RuSi31 [I-43m]
functional: ML-r²SCAN
saturation magnetisation μ_0M_s: 0.01 T

BaMo2O7 (barium dimolybdate) [Cmme, No. 67]
functional: ML-HSE
estimated minimum direct energy gap: 3.5 eV

SrNiF4 [Cmc21, No. 36]
functional: ML-r2SCAN+U and HSE06
highest shear-mode piezoelectric charge coefficient: 32 pC/N

Li2CaHfC4O11 [P2, No. 3]
functional: ML-r²SCAN
ionic permittivity: 5